Learned estimates of DFT results for real and hypothetical materials (not simulated directly)

| Formula | Symmetry | Case | Functional | Remark | (0/-) thermodynamic transition level above the valence band edge [eV] |
|---|---|---|---|---|---|
| ZnCr2Se4 | Fd-3m | Zn_Cr defect | ML-HSE06 | further charges may be stable | 0.26 |
| BaZnO2 | P3121 | Rh on Zn's site | ML-r²SCAN with HSE06 band edges | further charges may be stable | 3.27 |
| ordered Cd0.25Zn0.75O | I-42m | Va_O defect | ML-r²SCAN with HSE06 band edges | further charges may be stable | 2.46 |
| HfSe2 | R3m | Ti_Hf defect | ML-r²SCAN+rVV10 with HSE06 band edges | further charges may be stable | 0.94 |